Mg14Mn10Co2Pd21 in P-1 | ML-r2SCAN meta-GGA | shear modulus 46.2 GPa
C14H12N2O5S in P21 | ML-r2SCAN+rVV10 | shear modulus 5.8 GPa
Ge8 Pt1 Sb1 Si7 Sn15 in P1 | ML-r2SCAN meta-GGA | shear modulus 30.8 GPa
LaAgZnAl in F-43m | ML-r2SCAN meta-GGA | shear modulus 22.5 GPa